Estimated by a model fitted to DFT

{"compound": "θ-Al2O3", "system": "Ta atom occupying an Al site paired with Ti in place of one Al atom", "method": "ML-HSE06", "remark": "shallow levels aren't counted", "transition level below conduction band (+3/+2) [eV]": 3.99}
{"compound": "rutile TiO2", "system": "Co interstitial [+2]", "method": "surrogate r2SCAN", "rate-limiting migration barrier [eV]": 0.75}
{"compound": "monoclinic HfO2", "system": "first-neighbour pair formed by the Ca-on-Hf substitution and P at a site normally held by O", "method": "ML-HSE06", "binding energy (positive if they attract) (Ca_Hf(-2) + P_O(-1) → Ca_Hf–P_O(-3)) [eV]": -0.48}
{"compound": "diamond cubic Si", "system": "vanadium in an interstitial position neighboring bismuth at a substitutional site", "method": "ML-HSE06 hybrid DFT", "pair binding energy (Bi_Si (q = +1) + vanadium_i (q = +1) -> (Bi_Si-vanadium_i) (q = +2), positive means attraction) [eV]": -0.15}
{"compound": "4H-SiC", "system": "nearest-neighbor pair of a zinc atom occupying a carbon site and gallium in place of one silicon atom", "method": "estimated HSE06", "fixed-charge binding energy for Ga_Si(-1) + Zn_C(+1) → Ga_Si–Zn_C(0) [eV]": 1.08}
{"compound": "hexagonal La2O3", "space_group": "P-3m1", "system": "Mo on La's site next to a vacancy of La", "method": "ML-estimated HSE06", "neutral-state association energy [eV]": 6.03}
{"compound": "ordered Si0.5Ge0.5", "space_group": "F-43m, #216", "system": "interstitial vanadium diffusion, ordered zinc-blende, net charge 0", "method": "surrogate HSE06", "migration barrier [eV]": 1.43}
{"compound": "β-Si3N4", "system": "Sr on Si's site next to Sr on Si's site", "method": "ML-HSE06", "association energy for Sr_Si(-1) + Sr_Si(-1) → Sr_Si–Sr_Si(-2) [eV]": 0.85}
{"compound": "bulk 2H-WS2", "system": "1NN complex of a single Fe atom replacing W with one N atom in place of a host S atom", "method": "estimated HSE06", "remark": "shallow levels aren't counted", "energy of the 0/-1 transition above the valence band top [eV]": 0.3}
{"compound": "AlAs", "system": "interstitially diffusing Br in the +3 charge state, zinc-blende", "method": "estimated HSE06", "migration barrier [eV]": 1.81}
{"compound": "diamond", "system": "Sn substituting for C with substitutional Te on the C site as its nearest neighbour", "method": "ML-estimated HSE06", "pair binding energy at total charge +2 [eV]": -2.02}
{"compound": "alpha-BeO", "system": "As on the O site next to Cu on the Be site", "method": "surrogate HSE06", "remark": "shallow levels aren't counted", "E(+3/+2) − E_VBM [eV]": 0.83}
{"compound": "zinc-blende GaAs", "system": "Sc_Ga substitutional defect as a nearest neighbour of Sc substituting for Ga", "method": "surrogate HSE06", "binding energy (positive if they attract) (Sc_Ga(0) + Sc_Ga(0) → Sc_Ga–Sc_Ga(0)) [eV]": 0}
{"compound": "diamond-cubic Ge", "space_group": "Fd-3m", "system": "interstitial N atom paired with substitutional S on the Ge site at nearest-neighbour distance", "method": "estimated HSE06", "binding energy for S_Ge(0) + N_i(0) → S_Ge–N_i(0) [eV]": 1.42}
{"compound": "beta-Ga2O3", "system": "nearest-neighbor pair of Mg in place of one Ga atom and Cu at a Ga site", "method": "ML-HSE06", "remark": "shallow levels aren't counted", "transition level above valence band (0/-1) [eV]": 1.15}
{"compound": "HfZrO4", "space_group": "Pc", "system": "Sr atom occupying a Hf site paired with a Cr interstitial, an ordered alloy", "method": "surrogate HSE06", "binding energy (attraction positive) for Sr_Hf(-2) + Cr_i(-1) → Sr_Hf–Cr_i(-3) [eV]": 0.06}
{"compound": "cuprite Cu2O", "system": "Na_Cu substitution paired with an extra, interstitial K atom", "method": "ML-predicted HSE06", "fixed-charge binding energy for Na_Cu(0) + K_i(+1) → Na_Cu–K_i(+1) [eV]": 0.12}
{"compound": "rhombohedral LaAlO3", "system": "Ga(i) [+3]", "method": "ML-estimated HSE06", "energy barrier for diffusion (excluding formation) [eV]": 0.89}
{"compound": "GaP", "space_group": "F-43m", "system": "Na migration by the interstitial mechanism, zinc-blende, charge +1", "method": "ML-estimated r2SCAN", "migration barrier [eV]": 1.07}
{"compound": "2H-WSe2", "space_group": "P63/mmc", "system": "nearest-neighbor pair of an extra, interstitial Mn atom and Hf at a W site", "method": "ML-estimated HSE06", "binding energy of the complex formed via Hf_W(-2) + Mn_i(+2) → Hf_W–Mn_i(0) [eV]": 1.84}
{"compound": "B1 MgO", "system": "Sn in place of one Mg atom paired with Ti in place of one Mg atom", "method": "estimated HSE06", "pair binding energy for a Fermi level at the conduction band's bottom [eV]": 0.49}
{"compound": "fluorite CaF2", "system": "Al on Ca's site next to a vacancy of Ca", "method": "ML-HSE06", "binding energy (positive if they attract) (Al_Ca(+1) + v_Ca(+1) → Al_Ca–v_Ca(+2)) [eV]": 0.22}
{"compound": "wurtzite AlN", "system": "Mn_i defect immediately neighbouring the C-on-N substitution", "method": "surrogate HSE06", "reaction energy gain for C_N(+1) + Mn_i(+2) → C_N–Mn_i(+3) [eV]": 2.3}
{"compound": "bixbyite In2O3", "system": "Ba on In's site next to interstitial Cu", "method": "ML-estimated HSE06", "remark": "shallow levels aren't counted", "+1/0 ionization level above the VBM [eV]": 1.82}